Surrogate-model predictions

compound, symmetry, case, method, remark, result
silicon-I, -, Mn_i–H_i complex, estimated HSE06, -, binding energy (positive if they attract) (H_i(0) + Mn_i(+1) → H_i–Mn_i(+1)) 1.93 eV
β-Ga2O3, C2/m, Sc on Ga's site next to a vacancy of Ga, ML-HSE06, shallow levels aren't counted, transition level above valence band (-2/-3) 2.09 eV